Estimated by a model fitted to DFT

monoclinic HfO$_2$ in P2$_1$/c, O$_\text{i}$-Re$_\text{Hf}$ associate by surrogate HSE => binding energy (positive if they attract) (Re_Hf(+2) + O_i(-2) → Re_Hf–O_i(0)) 1.33 eV